# Predictions of a model fitted to DFT for materials that may not exist

At the ML-r²SCAN level, a (0001) slab of CaTiGe3O9 in R-3 shows an ionization potential (IP) of 4.83 eV.

At the ML-r²SCAN+rVV10 level, the (100) surface of BaCuI3 in P21/c shows an ionization potential (IP) of 5.49 eV.

According to ML-r²SCAN+rVV10, a (130) slab of cesium yttrium silver sulfide (CsY2AgS4) in Cmcm has an ionization potential (IP) of 4.66 eV.

According to ML-r²SCAN, the (130) surface of Mg2SnTa2O8 in C2/c has an ionization potential (IP) of 5.73 eV.

At the ML-r²SCAN+rVV10 level, a (110) slab of cesium yttrium iodide (CsYI4) in C2/c shows an ionization potential (IP) of 5.86 eV.

According to ML-r²SCAN, a (100) slab of MgSb2H2F14 in C2 has an ionization potential (IP) of 10.27 eV.

At the ML-r²SCAN level, a (10-11) slab of strontium zinc nitride (SrZn2N2) in P-3m1 shows an ionization potential (IP) of 2.98 eV.

At the ML-r²SCAN+rVV10 level, a (11-1) slab of CsCO2F in C2/c shows an ionization potential (IP) of 6.13 eV.

At the ML-r²SCAN+U level, a (10-1) slab of Cr3(PO4)2 in P2_1/c shows an ionization potential (IP) of 4.80 eV.

At the ML-r²SCAN level, a (11-20) slab of Mg9As2S8 in R3m shows an ionization potential (IP) of 4.52 eV.

At the ML-r²SCAN level, the (111) surface of BiIrO3 in Fd-3m shows an ionization potential (IP) of 4.09 eV.

At the ML-r²SCAN+rVV10 level, a (01-15) slab of Mg2TaAl3VO11 in R3 shows an ionization potential (IP) of 5.35 eV.

At the ML-r²SCAN level, a (010) slab of calcium zinc cadmium sulfide (Ca2ZnCdS4) in Pmn2_1 shows an ionization potential (IP) of 5.49 eV.

At the ML-r²SCAN level, a (001) slab of tin telluride (Sn2Te3) in C2 shows an ionization potential (IP) of 5.14 eV.

According to ML-r²SCAN, the (01-12) surface of BaPd(PO4)2 in R-3 has an ionization potential (IP) of 7.42 eV.

According to ML-r²SCAN, a (001) slab of barium zirconium oxide (Ba3ZrO5) in P4/nmm has an ionization potential (IP) of 3.28 eV.

At the ML-r²SCAN+D4 level, a (0001) slab of yttrium bromide (YBr2) in P6_3/mmc shows an ionization potential (IP) of 4.18 eV.

According to ML-r²SCAN, a (110) slab of rubidium hafnium oxide (Rb2HfO3) in Cmcm has an ionization potential (IP) of 3.36 eV.

According to ML-r²SCAN, a (100) slab of cesium lithium bismuth oxide (Cs2LiBiO3) in P2_1/m has an ionization potential (IP) of 3.50 eV.

According to ML-r²SCAN+rVV10, a (100) slab of VSe2F in Pnma has an ionization potential (IP) of 6.08 eV.

According to ML-r²SCAN+rVV10, a (110) slab of strontium gold protactinium sulfide (Sr2AuPaS5) in Cmc2_1 has an ionization potential (IP) of 5.15 eV.

At the ML-r²SCAN+rVV10 level, a (11-1) slab of FrCrP2S7 in C2 shows an ionization potential (IP) of 5.27 eV.

According to ML-r²SCAN+rVV10, a (120) slab of lanthanum titanium tantalum oxide (LaTiTaO6) in Pna2_1 has an ionization potential (IP) of 6.41 eV.

According to ML-r²SCAN+U+rVV10, a (100) slab of YO(ClO4) in C2/c has an ionization potential (IP) of 7.88 eV.